# Machine-learning estimates for real and hypothetical materials (not calculations)

C10H6Cl4O2P2 in Cmc21, orthorhombic was studied in ML-r²SCAN+rVV10, where its electron effective mass m* equals 4.0 m_0.

Within ML-r²SCAN+rVV10, C6H6Ge4S4 in C2/c is found to have a bulk modulus B0 of 18.2 GPa.

Niobium incorporated on the hafnium sublattice (Nb(Hf)) in Y4Hf3O12 in P-1, triclinic was studied in ML-DD-RSH-CAM (remark: further charges may be stable), where its (1+/0) defect level above the top of the valence band equals 4.61 eV.

iron telluride in Cmme, orthorhombic was studied in ML-r²SCAN+rVV10 and HSE06, where its static relative permittivity equals 12.9.

Within ML-r2SCAN meta-GGA, PrGe2Li in Pnma, orthorhombic is found to have a shear modulus of elasticity of 45.3 GPa.

Within ML-r2SCAN meta-GGA, a (132)-oriented Ca2BiAsO6 surface in Cmc21, orthorhombic is found to have an ionization potential (IP) of 5.40 eV.

Within ML-r2SCAN meta-GGA, LiNb3O8 in C2/c is found to have a static relative permittivity of 32.5.

Within ML-HSE06 with spin–orbit coupling, the junction between CdS0.375Te0.625 and CdSe0.0625Te0.9375 on a (001) CdS0.375Te0.625 substrate (remark: this method failed a lab check) is found to have a conduction band offset (second layer relative to the first layer) of 0.27 eV.

NaCo2O4 in P63/mmc was studied in ML-r²SCAN+U, where its electron effective mass m* equals 5.5 m_0.

Within ML-r²SCAN+rVV10, a neutral germanium monovacancy (V(Ge)) in Y6GeMn3Se2 in C2/m, monoclinic (at the Ge-rich extreme) is found to have a formation energy of 3.24 eV.

Within ML-r²SCAN with hybrid band edges, a-ZrTe2/AlGaAs2 (remark: a learned potential made the glass; this method failed a lab check) is found to have an electron injection barrier of 0.75 eV.

A dilute Sr solute in Ti in P63/mmc was studied in ML-r2SCAN meta-GGA, where its heat of solution with respect to the pure elemental solute equals 3.34 eV.